Estimates from a network trained on simulations for possibly hypothetical materials (not simulated directly):

## La6 O11 Sr2 in Pnnm
ML-r²SCAN results
highest infrared-active longitudinal optical mode frequency: 565 cm⁻¹

## GeSn2F8 in C2/m
ML-r2SCAN and r2SCAN+rVV10 results
highest infrared-active longitudinal optical mode frequency: 662 cm⁻¹

## Ge1 Mo3 O13 Si1 in Pmn21
ML-r²SCAN results
highest infrared-active longitudinal optical mode frequency: 1078 cm⁻¹

## Br2 Mg1 in P-3m1
ML-r2SCAN and r2SCAN+rVV10 results
highest infrared-active longitudinal optical mode frequency: 321 cm⁻¹

## Al6 Cs4 Hf9 O30 Rb2 in P-1
ML-r²SCAN results
highest infrared-active longitudinal optical mode frequency: 913 cm⁻¹

## Ba2 Cu1 H2 O12 Se4 in P-1
ML-r2SCAN and HSE06 results
highest infrared-active longitudinal optical mode frequency: 3379 cm⁻¹

## Gd1 O8 Rb1 W2 in C2/c
ML-r2SCAN and HSE06 results
highest infrared-active longitudinal optical mode frequency: 943 cm⁻¹

## ordered Mg0.5Zn0.5Se in Cm
ML-r2SCAN+rVV10 and r2SCAN results
highest infrared-active longitudinal optical mode frequency: 337 cm⁻¹

## HgSc2Se4 in I-4
ML-r2SCAN and r2SCAN+rVV10 results
highest infrared-active longitudinal optical mode frequency: 312 cm⁻¹

## Ag2Pb3(CO3)3I2 in P63/mmc
ML-r2SCAN+rVV10 and r2SCAN results
highest infrared-active longitudinal optical mode frequency: 1558 cm⁻¹

## SrCa7Te4Se4 in R3m
ML-r2SCAN+rVV10 and r2SCAN results
highest infrared-active longitudinal optical mode frequency: 248 cm⁻¹

## Ga4 S7 Zn1 in C2
ML-r2SCAN and r2SCAN+rVV10 results
highest infrared-active longitudinal optical mode frequency: 416 cm⁻¹